Surrogate-model predictions for materials that may not exist:

[ML-r²SCAN] lutetium orthoaluminate (LuAlO3) [C2/m], (31-1) face: ionization potential = 6.1 eV